Estimated by a model fitted to DFT

ML-predicted r2SCAN+rVV10 gives PtTe₂(0001) [P3̄m1] on an Al₂O₃(0001) [R3̄c] substrate (remark: this method failed a lab check: work of separation) a work of separation (WoS) of 0.49 J/m².

ML-predicted r2SCAN+rVV10 predicts that NiTe₂(0001) [P3̄m1] on a TiSi₂(021) [Cmcm] substrate has a work of separation (WoS) of 1 J/m².

ML-predicted r2SCAN+rVV10 gives I-4 Cu2ZnSnSe4(100) on Fm-3m SrO(100) a work of separation (WoS) of 0.38 J/m².

ML-predicted r2SCAN+rVV10 gives Pnma PdSi(011) on I4/mmm Bi2O2Te(112) (remark: this method failed a lab check: work of separation) a work of separation (WoS) of 1.61 J/m².

ML-predicted r2SCAN+rVV10 gives MoB₂(011̄2) [R3̄m] on a Cu₃AsS₄(010) [Pmn2₁] substrate (remark: this method failed a lab check: work of separation) a work of separation (WoS) of 2.51 J/m².

ML-predicted r2SCAN+rVV10 gives YSi₂(101̄0) [P6/mmm] on a Pd₄Se(001) [P4̄2₁c] substrate a work of separation (WoS) of 4.04 J/m².

ML-predicted r2SCAN+rVV10 gives YSi₂(101̄0) [P6/mmm] on a SrBi₂Ta₂O₉(100) [Cmc2₁] substrate (remark: this method failed a lab check: work of separation) a work of separation (WoS) of 2.1 J/m².

ML-predicted r2SCAN+rVV10 predicts that P63/mmc InGaO3(10-12) on Fm-3m CdF2(111) has a work of separation (WoS) of 1.32 J/m².